Estimates for ideal, clean interfaces

{"formula": "HoTl(110) (Pm-3m) on top of Si3Ge(112) (P-4m2) [diamond structure (110)]", "xc": "estimated r2SCAN+rVV10", "remark": "this method failed a lab check: work of separation", "interface separation energy [J/m^2]": 2.4}
{"formula": "SrNbO3(010) (Pnma) on top of Ca(110) (Fm-3m)", "xc": "estimated r2SCAN+rVV10", "interface separation energy [J/m^2]": 1.8}
{"formula": "Co2Si(001) (Pnma) on top of ZrSi2(010) (Cmcm)", "xc": "estimated r2SCAN+rVV10", "interface separation energy [J/m^2]": 4.6}
{"formula": "MgWO4(110) (P2/c) on top of LaScO3(001) (Pnma)", "xc": "estimated r2SCAN+rVV10", "interface separation energy [J/m^2]": 1.3}
{"formula": "Ni2In3(01-11) (P-3m1) on top of HgCdTe2(001) (P-4m2) [zincblende (100)]", "xc": "estimated r2SCAN+rVV10", "remark": "this method failed a lab check: work of separation", "interface separation energy [J/m^2]": 0.9}
{"formula": "ScNi2(111) (Fd-3m) on top of RuB2(100) (Pmmn)", "xc": "estimated r2SCAN+rVV10", "interface separation energy [J/m^2]": 4.7}
{"formula": "R-3m Pt2Te3(0001) on P2/c YTaO4(010)", "xc": "estimated r2SCAN+rVV10", "remark": "this method failed a lab check: work of separation", "interface separation energy [J/m^2]": 0.4}
{"formula": "AgAlSe2(101) (I-42d) on top of TiNiSn(110) (F-43m)", "xc": "estimated r2SCAN+rVV10", "interface separation energy [J/m^2]": 1.6}
{"formula": "W(110) (Im-3m) on top of TiSb2(110) (I4/mcm)", "xc": "estimated r2SCAN+rVV10", "interface separation energy [J/m^2]": 3.5}
{"formula": "Ga2O3(10-11) (R-3c) on top of BaMg2Bi2(10-11) (P-3m1)", "xc": "estimated r2SCAN+rVV10", "interface separation energy [J/m^2]": 1.2}
{"formula": "NiB(111) (Cmcm) on top of SrRuO3(010) (Pnma)", "xc": "estimated r2SCAN+rVV10", "interface separation energy [J/m^2]": 2.5}
{"formula": "La(111) (Fm-3m) on top of Ni3S2(21-31) (R32)", "xc": "estimated r2SCAN+rVV10", "interface separation energy [J/m^2]": 2.9}